Estimated by a model fitted to DFT

Formula	Method	Remark	Result
Ag(001) on ScB2(10−11) (aluminium diboride structure)	estimated r²SCAN+rVV10	this method has passed no lab check, and failed one on pairs that react	separation work 2.18 J/m2
MgF2(110) (P4_2/mnm) with a GeTe(110) (Fm-3m) overlayer	estimated r²SCAN+rVV10	-	ideal work of separation (W_sep) 0.27 J/m2
PtP2(100) (Pa-3) with a Sr3As4(110) (Fdd2) overlayer	estimated r²SCAN+rVV10	-	ideal work of separation (W_sep) 1.28 J/m2
Nb2O5(001) (C2/c) with a ZrS2(0001) (P-3m1) overlayer	estimated r²SCAN+rVV10	-	ideal work of separation (W_sep) 0.24 J/m2
MnIr(112) (P4/mmm) with a La(100) (Fm-3m) overlayer	estimated r²SCAN+rVV10	-	ideal work of separation (W_sep) 3.25 J/m2
Cmcm CrB(010) on R-3c InF3(11-20)	estimated r²SCAN+rVV10	this method failed a lab check: work of separation	ideal work of separation (W_sep) 1.82 J/m2
Ba2ZnN2(101) (I4/mmm) with a HfRu(111) (Pm-3m) overlayer	estimated r²SCAN+rVV10	this method failed a lab check: work of separation	ideal work of separation (W_sep) 1.71 J/m2
CdP2(010) (Pna2_1) with a ZrO2(001) (P4_2/nmc) overlayer	estimated r²SCAN+rVV10	-	ideal work of separation (W_sep) 0.57 J/m2
LaAsTe(100) (Pnma) with a CoPt(100) (P4/mmm) overlayer	estimated r²SCAN+rVV10	this method failed a lab check: work of separation	ideal work of separation (W_sep) 2.39 J/m2
Na3OCl(110) (Pm-3m) with a TaNi3(010) (Pmmn) overlayer	estimated r²SCAN+rVV10	this method failed a lab check: work of separation	ideal work of separation (W_sep) 1.49 J/m2
TiSi2(001) (Fddd) with a Li(111) (Im-3m) overlayer	estimated r²SCAN+rVV10	-	ideal work of separation (W_sep) 1.75 J/m2
ThCl4(100) (I4_1/amd) with an InAs(111)A (F-43m) overlayer	estimated r²SCAN+rVV10	-	ideal work of separation (W_sep) 0.37 J/m2
Pt(111)/rock salt-type TiC(110) stack	estimated r²SCAN+rVV10	this method has passed no lab check, and failed one on pairs that react	separation work 4.98 J/m2
NbAs(101) (I4_1md) with a Mg(0001) (P6_3/mmc) overlayer	estimated r²SCAN+rVV10	-	ideal work of separation (W_sep) 1.81 J/m2
F-43m SiC(100) on F-43m GaN(110)	estimated r²SCAN+rVV10	-	ideal work of separation (W_sep) 2.98 J/m2
MgTe2(100) (Pa-3) with a C(100) (Fd-3m) overlayer	estimated r²SCAN+rVV10	-	ideal work of separation (W_sep) 1.34 J/m2